# Predictions of a model fitted to DFT for real and hypothetical materials

With ML-r2SCAN+rVV10 with HSE06 band edges, we obtain for an In antisite on the Ba site (In_{Ba}) in orthorhombic In2BaSe4 (Fddd) (remark: further charges may be stable) a (0/+1) CTL above the VBM of 1.1 eV.

With ML-r2SCAN meta-GGA, we obtain for the HfPd3/BAs (110) interface an interfacial energy of 1.7 J/m².

Calculations on an AgNbO3/KTaxNb1−xO3 (x = 0.5) heterostructure, pseudomorphic on KTa0.5Nb0.5O3(001) with an ML model of a dielectric-dependent hybrid+SOC (remark: this method failed a lab check) yield a conduction band discontinuity ΔE_c (positive if higher in KTa0.5Nb0.5O3) of 0.3 eV.

Calculations on NiTa2N3 (P63/mcm) with ML-r2SCAN meta-GGA yield an orientation-averaged linear expansion coefficient α(300 K) of 6 ×10⁻⁶ K⁻¹.

Calculations on triclinic Ba2Si3O8 (P1) with ML-HSE06 hybrid DFT yield a predicted band gap E_g of 6.1 eV.

Calculations on monoclinic CoZnSe2 (P2/m) with ML-r2SCAN+rVV10 yield an isotopically pure average lattice thermal conductivity at 300 K (r2SCAN, BTE) of 7 W/mK.

With ML-r2SCAN+rVV10 with HSE06 band edges, we obtain for the ScNbO4 (110) (P2/c)/HfS2 (0001) (P-3m1) heterojunction a valence band discontinuity ΔE_v (positive if higher in ScNbO4) of -1.1 eV.

Calculations on a NaSbO3/KNbxSb1−xO3 (x = 0.5) heterostructure, pseudomorphic on KNbO3(001) with an ML model of a dielectric-dependent hybrid+SOC (remark: this method failed a lab check) yield a valence band discontinuity ΔE_v (positive if higher in NaSbO3) of -0.2 eV.

Calculations on amorphous Ge38Sb21Te41 with ML-r2SCAN+rVV10 (remark: a learned potential made the glass) yield a Young modulus of 30 GPa.

With ML-HSE06+SOC, we obtain for a Ge/In0.5Ga0.5As0.875Sb0.125 heterostructure, pseudomorphic on GaAs(001) (remark: this method failed a lab check) a conduction band discontinuity ΔE_c (positive if higher in In0.5Ga0.5As0.875Sb0.125) of -0.3 eV.

With ML-HSE06 hybrid DFT, we obtain for amorphous 86SiO2·14TiO2 (remark: a learned potential made the glass) a predicted band gap including tail states of 5.3 eV.

Calculations on orthorhombic NbAg3O4 (Pnnm) with ML-r2SCAN meta-GGA yield a modulus of rigidity of 14 GPa.

With ML-HSE06 hybrid DFT, we obtain for orthorhombic Ga5Ca3S12 (Amm2) a predicted band gap E_g of 1.7 eV.

Calculations on the (101) surface of TiMnAl (Imma) with ML-r2SCAN meta-GGA yield a specific surface energy of 1.9 J/m².

With ML-r2SCAN+rVV10, we obtain for orthorhombic Rb2Te5 (P212121) a ΔE_f of -0.6 eV atom⁻¹.

Calculations on BaTiF6 (R-3m) with ML-HSE06 hybrid DFT yield a predicted band gap E_g of 6.6 eV.